Estimated by a model fitted to DFT

| Formula | Space group | System | Method | Result |
|---|---|---|---|---|
| zircon-type HfO4Si | - | yttrium atom occupying a hafnium lattice site paired with a molybdenum atom occupying a silicon lattice site | ML-estimated HSE06 hybrid DFT | association energy for (Mo(Si)–Y(Hf))^-1 formed from Mo(Si)^0 + Y(Hf)^-1 (positive means attraction) 0.14 eV |
| monoclinic HfO2 | - | lithium atom occupying a hafnium lattice site paired with a silver atom occupying a hafnium lattice site | surrogate HSE06 hybrid DFT | association energy for (Ag(Hf)–Li(Hf))^-5 formed from Ag(Hf)^-2 + Li(Hf)^-3 (positive means attraction) -0.53 eV |
| α-quartz GeO2 | P3121 | chlorine atom occupying an oxygen lattice site paired with an aluminum atom occupying a germanium lattice site | surrogate HSE06 hybrid DFT | association energy for Fermi level at the host's own trapped hole's level (positive means attraction) 0.14 eV |
| zinc-blende TeZn | - | oxygen atom occupying a tellurium lattice site paired with a chlorine atom occupying a tellurium lattice site | estimated HSE06 hybrid DFT | association energy for (Cl(Te)–O(Te))^+1 formed from Cl(Te)^+1 + O(Te)^0 (positive means attraction) 0.3 eV |
| hexagonal La2O3 | P-3m1 | strontium atom occupying a lanthanum lattice site paired with a lutetium atom occupying a lanthanum lattice site | surrogate HSE06 hybrid DFT | association energy for (Lu(La)–Sr(La))^0 formed from Lu(La)^0 + Sr(La)^0 (positive means attraction) 0.26 eV |
| alpha-Al2O3 | - | tin atom occupying an aluminum lattice site paired with a scandium atom occupying an aluminum lattice site | ML-HSE06 hybrid DFT | association energy for Fermi energy at the valence band edge (positive means attraction) -0.13 eV |
| cubic AsGa | - | interstitial beryllium atom paired with a niobium atom occupying a gallium lattice site | ML-HSE06 hybrid DFT | association energy for Fermi energy at the conduction band edge (positive means attraction) 0.59 eV |
| zinc-blende Si0.5Ge0.5 | - | magnesium atom occupying a germanium lattice site paired with an indium atom occupying a germanium lattice site, ordered alloy | estimated HSE06 hybrid DFT | association energy for neutral pair from neutral constituents (positive means attraction) 0.49 eV |
| β-Si3N4 | P63/m | Ga on Si's site next to a vacancy of Si | ML-HSE06 hybrid DFT | association energy for (Ga(Si)–V(Si))^0 formed from Ga(Si)^0 + V(Si)^0 (positive means attraction) 0.87 eV |
| cubic BAs | F-43m | interstitial Cu next to interstitial H | estimated HSE06 hybrid DFT | association energy for (Cu(i)–H(i))^+1 formed from Cu(i)^+1 + H(i)^0 (positive means attraction) 0.4 eV |
| CaF2 | Fm-3m | Sr on Ca's site next to interstitial K | ML-predicted HSE06 hybrid DFT | association energy for (Sr(Ca)–K(i))^+2 formed from Sr(Ca)^+1 + K(i)^+1 (positive means attraction) -0.15 eV |
| quartz (O2Si) | P3221 | interstitial nitrogen atom paired with an aluminum atom occupying a silicon lattice site | estimated HSE06 hybrid DFT | association energy for (Al(Si)–N(i))^-1 formed from Al(Si)^-1 + N(i)^0 (positive means attraction) 0.19 eV |
| zinc-blende AlAs | F-43m | vacancy of As next to interstitial Ni | ML-predicted HSE06 hybrid DFT | association energy for (V(As)–Ni(i))^-1 formed from V(As)^-1 + Ni(i)^0 (positive means attraction) 1.06 eV |
| c-Si | - | interstitial iron atom paired with substitutional nitrogen | surrogate HSE06 hybrid DFT | association energy for neutral pair from neutral constituents (positive means attraction) 1.31 eV |
| monoclinic O2Zr | - | interstitial beryllium atom paired with a sulfur atom occupying an oxygen lattice site | surrogate HSE06 hybrid DFT | association energy for (S(O)–Be(i))^0 formed from S(O)^0 + Be(i)^0 (positive means attraction) 0.37 eV |
| 2H-MoS2 | - | interstitial lithium atom paired with a phosphorus atom occupying a sulfur lattice site | ML-HSE06 hybrid DFT | association energy for neutral pair from neutral constituents (positive means attraction) 2.02 eV |